Approximate values: calculated results with some random noise added.

Modelling the Si₀.₅Ge₀.₅/Si(001) heterointerface (remark: the alloy is an ordered stand-in) with approximate HSE06, one finds that the conduction band offset (Si₀.₅Ge₀.₅ relative to Si) is about 0.09 eV.
With approximate HSE06, the trap depth E_c − E_t (0/2-) for a pair made of zirconium-site germanium and zirconium-site hafnium in m-ZrO₂ is about 1.24 eV.
With exchange and correlation described by approximate HSE06 + spin-orbit coupling, the valence band offset (In₀.₂₅Al₀.₇₅Sb relative to Zn₀.₅Mg₀.₅Te) for the interface of InAlSb (In fraction 0.25) with ZnMgTe (Zn fraction 0.5) on a (110) Zn₀.₅Mg₀.₅Te substrate is about 1.0 eV.
Based on approximate r2SCAN with HSE06 band edges, the Schottky barrier height for holes for the crystalline NiW/amorphous HfSiO₄ interface, with 4.5 interfacial O atoms per nm² (remark: a learned potential made the glass; doubtful) is estimated at about 3.92 eV.
Approximate r2SCAN | Moᵢ diffusion in diamond-cubic Si (q=0) (remark: At the highest saddle the closed shell isn't the lowest electronic state; If the spin changes on the way, to 2 unpaired electrons, the barrier in r2SCAN could be as low as 2.26 eV; If the spin changes on the way, to 2 unpaired electrons, the barrier in HSE06 could be as low as 2.20 eV; If the spin changes on the way, to 4 unpaired electrons, the barrier in r2SCAN in the smaller cell could be as low as 2.32 eV) | migration barrier in all three dimensions | about 2.45 eV
Checked the approximate r2SCAN solute segregation energy ΔE_seg referenced to a bulk-like site in Si for an interfacial Bi_Ge or Bi_Si defect in the Si₀.₇₅Ge₀.₂₅/Si(001) heterostructure (0.84×10¹⁴ cm⁻²) (remark: the alloy is an ordered stand-in) and got about 0.0 eV.
